Properties predicted by machine learning for materials that may not exist

Formula  Symmetry  Functional  Optical reflectivity R at 650 nm [%]
orthorhombic Ca2Hf2Cu  #72  ML-r2SCAN meta-GGA  57
orthorhombic Os3Ni  #63  ML-r2SCAN meta-GGA  67
tetragonal W2Pt  #139  ML-r2SCAN meta-GGA  60
Sr8IrNi2  C2/m  ML-r2SCAN meta-GGA  52
orthorhombic Ag6In5Si  #65  ML-r2SCAN meta-GGA  80
monoclinic Lu6LiS5  #12  ML-r²SCAN+rVV10  68
cubic BiMnFe4  #216  ML-r2SCAN meta-GGA  59
cubic ordered ScTe0.5Se0.5  #227  ML-r2SCAN meta-GGA  44
tetragonal Zr2TiInN  #123  ML-r2SCAN meta-GGA  48
Ti6Ru5Ir  Immm  ML-r2SCAN meta-GGA  58
Sm2Zn3Al2  C2/m  ML-r2SCAN meta-GGA  56
CsW2ReTe3  P21/m  ML-r²SCAN+rVV10  36
ScIr4Zn2Ga  P4/mmm  ML-r2SCAN meta-GGA  45
trigonal La2Cu6Pd5Pt6  #164  ML-r2SCAN meta-GGA  59
trigonal V4Ga3AgPd2Pt  #164  ML-r2SCAN meta-GGA  55
Ga4Sb3  R-3m  ML-r2SCAN meta-GGA  69